Estimates, from a fitted model

For each compound: ML-estimated Debye temperature [kelvins]; ML-estimated shear modulus [GPa]; ML-estimated volume per atom V₀ [Å³]; ML-estimated highest phonon frequency [meV]
Cu₂.₉₃Ag₀.₀₇SbS₄: 300 26.3 19.72 42
Sm₀.₇₅Tb₂.₂₅Pd₂C₆: 350 56 14.35 180
LaRhF₅: 320 29.9 13.71 72
ScTiNb: 290 32.9 19.90 31
LuCo₀.₂₅Ni₀.₇₅C₂: 460 101 11.41 140
CdZn₂.₉₅Mn₀.₀₅: 280 33.7 16.83 22
Im-3m Nb₀.₈Zr₀.₂: 240 30.5 18.97 26
Nb₀.₀₆Ti₀.₉₄Se₂: 230 22.8 21.7 38
P6/mcc Be₃In₂Ge₆O₁₈: 510 56 12.44 130
Fm-3m MnZnFe₂: 370 59 12.48 34
LaRu₄Ga₁₂: 330 64 16.93 36
GdN₃: 330 41.5 13.63 220
MgAg₀.₉₆₅Ni₀.₀₀₄₉Pd₀.₀₀₀₁Sb₀.₉₉: 220 23.4 22.3 24
FeRhSi: 400 79 12.60 49
P42/mnm Ir0.85Cr0.15O2: 450 97 10.53 98
C₈K₇BrO: 250 9.7 21.9 240
Sr₃ZnOsO₆: 370 51 13.64 84
BaGa₂Ir: 190 26.0 22.8 28
ScCuAs2: 280 37.4 17.01 31
Si₁₂SnSe₄: 330 28.7 22.4 65
Ni₁₅Ir₂S₁₅: 370 54 14.11 47
P6/mmm Ag₃Ni₂Y: 300 44.5 16.98 32
Na₃FeAsP: 280 18.5 21.8 46
Fd-3m Li₃In₂I: 220 16.5 24.1 36
SrMg₂Au: 220 19.1 25.8 29
Ti2AlC0.1N0.9: 730 118 13.01 76
HfAg8S6: 170 15.9 19.92 41
MnAlCu: 410 61 13.81 43
Rb2Pd3O4: 210 15.2 18.24 81
SiO1.8S0.2: 520 35.7 14.89 150
LaFe₂P₁₀: 610 100 15.77 62
TbCu₂S₂: 290 40.1 17.80 38